Estimated by a model fitted to DFT

{"formula": "rhombohedral SrSn₂As₂ (0001)/monoclinic SrGa₄O₇ (110) interface", "xc": "estimated r2SCAN+rVV10", "remark": "this method failed a lab check: work of separation", "work of separation [J/m²]": 0.63}
{"formula": "P63mc GaN(10-10) on I-4 ZnGa2S4(100)", "xc": "estimated r2SCAN+rVV10", "work of separation [J/m²]": 0.42}
{"formula": "cubic AlP (110)/orthorhombic perovskite NdGaO₃ (110) interface", "xc": "estimated r2SCAN+rVV10", "work of separation [J/m²]": 1.57}
{"formula": "orthorhombic WTe₂ (001)/cubic Ni₃Ge (110) interface", "xc": "estimated r2SCAN+rVV10", "work of separation [J/m²]": 1.67}
{"formula": "tetragonal AgLaOS (001)/zircon-type ZrSiO₄ (110) interface", "xc": "estimated r2SCAN+rVV10", "work of separation [J/m²]": 0.57}
{"formula": "cubic KMgF₃ (100)/orthorhombic SiSe₂ (110) interface", "xc": "estimated r2SCAN+rVV10", "work of separation [J/m²]": 0.21}
{"formula": "Sc(0001) on ZrO2(210) (polar orthorhombic hafnia structure)", "xc": "estimated r2SCAN+rVV10", "remark": "this method failed a lab check: a work of adhesion's change between two substrates", "work of separation [J/m²]": 2.19}
{"formula": "orthorhombic ZrTe₅ (010)/orthorhombic RuB₂ (100) interface", "xc": "estimated r2SCAN+rVV10", "work of separation [J/m²]": 1.1}
{"formula": "cubic YSe (100)/orthorhombic Y₃Ge₅ (011) interface", "xc": "estimated r2SCAN+rVV10", "work of separation [J/m²]": 1.33}
{"formula": "hexagonal Ru (101̄0)/hexagonal La₁₀Si₈O₃ (101̄0) interface", "xc": "estimated r2SCAN+rVV10", "work of separation [J/m²]": 3.92}
{"formula": "tetragonal W₂B (101)/hexagonal InN (101̄0) interface", "xc": "estimated r2SCAN+rVV10", "remark": "this method failed a lab check: work of separation", "work of separation [J/m²]": 3.2}
{"formula": "monoclinic ScTaO₄ (110)/orthorhombic CdP₂ (100) interface", "xc": "estimated r2SCAN+rVV10", "work of separation [J/m²]": 0.5}
{"formula": "trigonal Si₃N₄ (101̄0)/orthorhombic CaZrO₃ (100) interface", "xc": "estimated r2SCAN+rVV10", "work of separation [J/m²]": 3.66}
{"formula": "tetragonal Mo₅Ge₃ (110)/orthorhombic Sn₂S₃ (001) interface", "xc": "estimated r2SCAN+rVV10", "remark": "this method failed a lab check: work of separation", "work of separation [J/m²]": 1.88}
{"formula": "film of Ga (010) on tetragonal zirconia-type HfO₂ (101)", "xc": "estimated r2SCAN+rVV10", "remark": "this method failed a lab check: a work of adhesion's change between two substrates", "work of separation [J/m²]": 0.75}
{"formula": "fcc Cu (100)/hexagonal Sc₅Ge₃ (101̄1) interface", "xc": "estimated r2SCAN+rVV10", "work of separation [J/m²]": 2.51}
{"formula": "hexagonal Zr (0001)/orthorhombic Bi₂SiO₅ (100) interface", "xc": "estimated r2SCAN+rVV10", "remark": "this method failed a lab check: work of separation", "work of separation [J/m²]": 4.57}
{"formula": "film of Ag (111) on WO₂ (100)", "xc": "estimated r2SCAN+rVV10", "remark": "this method has passed no lab check, and failed one on pairs that react", "work of separation [J/m²]": 1.12}
{"formula": "rhombohedral Sr₂NBr (0001)/trigonal CaCd₂As₂ (0001) interface", "xc": "estimated r2SCAN+rVV10", "work of separation [J/m²]": 0.28}
{"formula": "film of W (110) on YSi (010)", "xc": "estimated r2SCAN+rVV10", "remark": "this method has passed no lab check, and failed one on pairs that react", "work of separation [J/m²]": 2.66}
{"formula": "P63/mmc Ta2GaC(0001) on P63/mmc Ho(0001)", "xc": "estimated r2SCAN+rVV10", "work of separation [J/m²]": 3.72}
{"formula": "cubic RuAl (100)/orthorhombic Cr₃C₂ (001) interface", "xc": "estimated r2SCAN+rVV10", "work of separation [J/m²]": 5.42}
{"formula": "hexagonal Hf₅Ge₃ (101̄0)/rhombohedral KLuS₂ (101̄4) interface", "xc": "estimated r2SCAN+rVV10", "remark": "this method failed a lab check: work of separation", "work of separation [J/m²]": 1.26}
{"formula": "tetragonal CuInSe₂ (101)/cubic LuNiSb (110) interface", "xc": "estimated r2SCAN+rVV10", "work of separation [J/m²]": 1.55}